Estimated by a model fitted to DFT

With ML-predicted HSE06, we obtain for Ca on Hf's site next to interstitial N in HfO2 (Pca21) (remark: shallow levels aren't counted) a double donor level (+/2+) above Ev of 1.01 eV.
With ML-predicted HSE06, we obtain for Cl on the O site adjacent to S on the O site (Cl(O)–S(O)) in theta-Al2O3 (remark: shallow levels aren't counted) a transition level (-/+) above Ev of 6.14 eV.
With ML-predicted HSE06, we obtain for S on the C site adjacent to a Li interstitial (S(C)–Li(i)) in 4H-SiC (P63mc) (remark: shallow levels aren't counted) a transition level (+/3+) above Ev of 1.7 eV.
With estimated HSE06, we obtain for F on the O site adjacent to a vanadium interstitial in β-Ga2O3 (C2/m) (remark: shallow levels aren't counted) a triple donor level (2+/3+) above Ev of 2.77 eV.